Estimated by a model fitted to DFT

## P-62m Pd2Si(0001) on Pnma IrSi(101)
surrogate r2SCAN+rVV10 results
W_sep: 3.14 J m⁻²

## MgPd(111) covered by YAg(111)
surrogate r2SCAN+rVV10 results
W_sep: 2.87 J m⁻²

## InSb(110) covered by TbHg(110)
surrogate r2SCAN+rVV10 results
remark: this method failed a lab check: work of separation
W_sep: 1.46 J m⁻²

## PtSe2(0001) covered by TiGa3(101)
surrogate r2SCAN+rVV10 results
W_sep: 1.14 J m⁻²